Estimated by a model fitted to DFT

We ran ML-HSE06 on the As_O-Sn_Hf pair in HfO2 in Pca21 and found that its energy gain upon As_O(+7) + Sn_Hf(0) → As_O–Sn_Hf(+7) is 0.22 eV.